Predictions of a model fitted to DFT.

At the ML-DFT (r2SCAN) level, Sc₂ZrInN [P4/mmm, tetragonal] (remark: without LO-TO splitting) shows an ω_max(Γ) of 499 1/cm. According to ML-DFT (r2SCAN), the (010) surface of Cs3Sr2Ca2Bi3F20 [Cmm2] has an ionization energy of 6.52 eV. According to ML-DFT (r2SCAN), Ca3TeO6 [R-3] has a directionally averaged lattice thermal conductivity κl at room temperature for a monoisotopic composition (Peierls–Boltzmann equation, r2SCAN) of 9.2 W/(m·K). According to an ML model of a dielectric-dependent hybrid with spin–orbit coupling, the interface of β-In₀.₅Al₀.₅GaO₃ with β-Al₀.₂₅In₀.₅Ga₁.₂₅O₃ on a (2̄01) β-Al₀.₂₅Ga₁.₇₅O₃ substrate (remark: this method failed a lab check) has a ΔEv (β-Al₀.₅In₀.₅GaO₃ relative to β-Al₀.₂₅In₀.₅Ga₁.₂₅O₃) of 0.03 eV. At the ML model of a dielectric-dependent hybrid with spin–orbit coupling level, the interface of Sr₀.₅Pb₀.₅Sn₀.₇₅Ti₀.₂₅O₃ with LaScO₃ on a (001) SrHf₀.₅Ti₀.₅O₃ substrate (remark: this method failed a lab check) shows a ΔEc (LaScO₃ relative to Sr₀.₅Pb₀.₅Sn₀.₇₅Ti₀.₂₅O₃) of 1.67 eV. According to ML-DFT (r2SCAN), a-NbMo (atomic ratio Nb:Mo = 53:47) (remark: a learned potential made the glass) has a formation energy of 0.21 eV per atom. At the ML-DFT (r2SCAN) level, Sr₃W on an amorphous HfO₂ substrate, with 4.5 O/nm² at the interface (remark: a learned potential made the glass; this method failed a lab check) shows an effective work function of 3.27 eV. According to ML-DFT (r2SCAN), HfAg on an amorphous HfO₂ substrate (remark: a learned potential made the glass) has an ideal work of separation with unrelaxed surfaces of 2.34 J/m2.